Ca2Ga2Hf2O9 (Pbcn), Hf on Ca's site by ML-r2SCAN with HSE06 band edges (remark: further charges may be stable) => acceptor level (−1/0) above E_v 5.4 eV